Rough figures, taken from calculations and perturbed at random.

As for the Si₀.₅Ge₀.₅/Si(111) heterojunction with Zn on an interfacial Ge or Si site (impurity sheet density 1.95×10¹⁴ cm⁻²) (remark: the alloy is an ordered stand-in), the segregation energy (from the interior of Si) with approximate DFT-r2SCAN comes out at about -0.4 eV.
In the case of the Ge/Si(111) heterostructure with an interfacial Ge or Si atom replaced by In (impurity sheet density 1.95×10¹⁴ cm⁻²), the partition energy (inside Ge less inside Si) from approximate DFT-HSE06 is -0.44 eV.
We consider an Al–Ga defect pair (Al_Zr–Ga_Hf) in HZO (Pc, modeled as an ordered alloy) (remark: the host may rearrange around Al_Zr–Ga_Hf(0)), for which the approximate DFT-HSE06 binding energy (positive if they attract) (between neutral defects) is 0.6 eV.
Checked the approximate DFT-HSE06 binding energy (positive if they attract) (Fermi level at mid-gap) for a Si–vacancy defect pair (Si_Ga–V_Ga) in gallium(III) arsenide (remark: v_Ga can rearrange into a lower defect) and got about 0.73 eV.
For a La–vacancy defect pair (La_Hf–V_O) in hafnon (hafnium orthosilicate), the approximate DFT-HSE06 binding energy (positive if they attract) (between neutral defects) is 3.80 eV.
Q: What is the approximate r2SCAN with HSE06 band edges hole barrier for Si(001) with a V₂Ga₅ overlayer (remark: this method failed its lab check)? A: 0.35 eV.
Estimated segregation energy (from the interior of GaSb) for substitutional Ge on the Ga site at the InAs/GaSb(001) interface (impurity sheet density 1.33×10¹⁴ cm⁻²) (approximate DFT-r2SCAN): about 0.0 eV.
